Properties predicted by machine learning for real and hypothetical materials.

According to ML-r²SCAN, the (110) surface plane of sodium sulfide NaS5 (Pnma) has an ionisation energy of 5.20 eV.

According to ML-r²SCAN, the Ba1 K1 O6 W1 Y1(001) surface (P4/nmm) has an ionisation energy of 4.34 eV.

According to ML-r²SCAN, the nickel difluoride(111) surface (Pa-3) has an ionisation energy of 7.40 eV.

At the ML-r²SCAN level, the F5 Fr1 Ge1(100) surface (Imma) shows an ionisation energy of 8.76 eV.

According to ML-r²SCAN+rVV10, the (0001) surface of TlAcTe2 (R-3m) has an ionisation energy of 4.35 eV.

At the ML-r²SCAN+rVV10 level, the (001) surface plane of cesium zinc tin selenide Cs2ZnSnSe4 (I-42m) shows an ionisation energy of 3.47 eV.

At the ML-r²SCAN level, the (11-1) surface plane of zirconium manganese oxide ZrMnO4 (P2/c) shows an ionisation energy of 6.82 eV.

At the ML-r²SCAN+D4 level, the Bi1 Ge1 I1 S2(100) surface (P-1) shows an ionisation energy of 5.77 eV.

At the ML-r²SCAN level, the (0001) surface plane of cesium lutetium oxide CsLuO2 (P63/mmc) shows an ionisation energy of 1.72 eV.

At the ML-r²SCAN+rVV10 level, the B2 O6 Sn1 Zr1(11-20) surface (R-3) shows an ionisation energy of 6.22 eV.

According to ML-r²SCAN, the dilithium selenide(101) surface (P212121) has an ionisation energy of 4.79 eV.

According to ML-r²SCAN, the trititanium tetranitride(210) surface (Fd-3m) has an ionisation energy of 5.16 eV.